Estimates, from a fitted model

# ML-estimated elastic stiffness c_11 [GPa]; ML-estimated bulk modulus [GPa]; ML-estimated formation enthalpy [eV atom⁻¹]; ML-estimated characteristic Debye temperature [K]
Zr$_{2}$Dy$_{2}$O$_{7}$ is 310 169 -3.83 517
TiAlPt2 is 250 202 -0.91 237
Mg$_{0.9}$Mn$_{0.1}$O$_{2}$H$_{2}$ is 140 43.6 -1.84 565
ZrC$_{0.846}$N$_{0.094}$ is 450 219 -1.15 677
SrCl$_{6}$O$_{22}$ is 27 18.5 -0.39 247
SnIF is 41 21.5 -1.39 131
Sb0.9Si0.1Pd is 160 112 -0.48 225
SnSrF$_{6}$ is 53 23.4 -3.28 241
Ba3Ti3W8O33 is 150 79 -2.64 330
Lu$_{2}$CaCs$_{2}$H$_{2}$S$_{6}$ is 59 29.9 -1.68 208
CuCd is 110 95 -0.04 231
Ho2FeO4 is 220 146 -3.21 379
Pd$_{2}$Mo is 350 227 -0.09 373
YbS$_{2.6}$O$_{10.4}$ is 75 35.4 -1.92 316
Ge$_{0.01}$Si$_{0.99}$ is 160 95 -0.07 621
Nb0.8Mo0.2 is 270 187 -0.06 290